Surrogate-model predictions

At the ML-estimated r2SCAN+rVV10 level, P42/mnm MgH2(100) on F-43m BN(110) shows a separation work of 1.93 J/m^2.
At the ML-estimated r2SCAN+rVV10 level, LaRh₂(110)/WS₂(0001) (remark: this method failed a lab check: work of separation) shows a separation work of 1.28 J/m^2.
According to ML-estimated r2SCAN+rVV10, P63/mmc Co(10-10) on Cmcm InI(111) (remark: this method failed a lab check: work of separation) has a separation work of 1.27 J/m^2.
According to ML-estimated r2SCAN+rVV10, MoP₂(010)/Tc(101̄1) has a separation work of 4.14 J/m^2.
According to ML-estimated r2SCAN+rVV10, ZrSi(001)/Nb₆C₅(021) has a separation work of 3.23 J/m^2.
At the ML-estimated r2SCAN+rVV10 level, Im-3m Mo(110) on R-3 In6WO12(12-3-1) (remark: this method failed a lab check: work of separation) shows a separation work of 2.88 J/m^2.
At the ML-estimated r2SCAN+rVV10 level, AuSn(101̄1)/BaHBr(001) (remark: this method failed a lab check: work of separation) shows a separation work of 0.38 J/m^2.
According to ML-estimated r2SCAN+rVV10, CaMg₂N₂(101̄1)/K₂PtS₂(001) has a separation work of 0.63 J/m^2.
At the ML-estimated r2SCAN+rVV10 level, PdSb₂(110)/KCl(100) (remark: this method failed a lab check: work of separation) shows a separation work of 0.31 J/m^2.
According to ML-estimated r2SCAN+rVV10, Ta₂C(101̄0)/RbHoS₂(101̄1) (remark: this method failed a lab check: work of separation) has a separation work of 1.93 J/m^2.
At the ML-estimated r2SCAN+rVV10 level, CrB(010)/Rh₂O₃(001) (remark: this method failed a lab check: work of separation) shows a separation work of 4.3 J/m^2.
According to ML-estimated r2SCAN+rVV10, an In(101) coating on Mo₅Si₃(101) (remark: this method has passed no lab check, and failed one on pairs that react) has an ideal work of separation (W_sep) of 2.32 J/m^2.
According to ML-estimated r2SCAN+rVV10, Nb₃Al₂C(110)/YbSi₂(112̄0) has a separation work of 2.65 J/m^2.
At the ML-estimated r2SCAN+rVV10 level, NiAl(110)/LaH₂(111) shows a separation work of 1.79 J/m^2.
At the ML-estimated r2SCAN+rVV10 level, Mo₂GaC(0001)/SiS₂(100) (remark: this method failed a lab check: work of separation) shows a separation work of 2.09 J/m^2.
At the ML-estimated r2SCAN+rVV10 level, Pnma BaBr2(100) on Pnma YF3(010) shows a separation work of 0.32 J/m^2.
At the ML-estimated r2SCAN+rVV10 level, Na₂S₅(110)/NaCl(100) shows a separation work of 0.21 J/m^2.
At the ML-estimated r2SCAN+rVV10 level, R-3m HgIn(10-14) on P63/mmc Li3P(10-10) (remark: this method failed a lab check: work of separation) shows a separation work of 0.9 J/m^2.
At the ML-estimated r2SCAN+rVV10 level, Al(111)/PtTe₂(0001) shows a separation work of 0.75 J/m^2.
According to ML-estimated r2SCAN+rVV10, Pm-3m NbIr3(110) on C2/m TiO(20-1) has a separation work of 4.15 J/m^2.
According to ML-estimated r2SCAN+rVV10, a Hf(0001) coating on TaSi₂(112̄1) (remark: this method has passed no lab check, and failed one on pairs that react) has an ideal work of separation (W_sep) of 4.46 J/m^2.
According to ML-estimated r2SCAN+rVV10, Fm-3m Co(100) on Pm-3m Ti3InN(111) has a separation work of 4.65 J/m^2.
According to ML-estimated r2SCAN+rVV10, CoPt(101)/Y₂BiO₂(001) has a separation work of 3.13 J/m^2.
At the ML-estimated r2SCAN+rVV10 level, GaSb(110)/SrH₂(011) shows a separation work of 1.01 J/m^2.
According to ML-estimated r2SCAN+rVV10, CoSn(202̄1)/TiSi(210) has a separation work of 2.57 J/m^2.
According to ML-estimated r2SCAN+rVV10, ZrSi₂(001)/TiIr₃(110) has a separation work of 4.56 J/m^2.
At the ML-estimated r2SCAN+rVV10 level, Fm-3m CoO(100) on Pm-3m BaSnO3(100) shows a separation work of 2.55 J/m^2.
At the ML-estimated r2SCAN+rVV10 level, Ti₄O₅(100)/hexagonal CdS(101̄0) (remark: this method failed a lab check: work of separation) shows a separation work of 1.63 J/m^2.
According to ML-estimated r2SCAN+rVV10, Ni(111) on Mo2N(101) (anti-anatase structure) (remark: this method has passed no lab check, and failed one on pairs that react) has an ideal work of separation (W_sep) of 3.68 J/m^2.
At the ML-estimated r2SCAN+rVV10 level, Ta₃AlC₂(0001)/ZnSiO₃(100) (remark: this method failed a lab check: work of separation) shows a separation work of 2.55 J/m^2.
At the ML-estimated r2SCAN+rVV10 level, TiO(201̄)/VN(100) shows a separation work of 3.36 J/m^2.
According to ML-estimated r2SCAN+rVV10, Pd₁₆S₇(110)/Ta₃B₂(110) has a separation work of 4.31 J/m^2.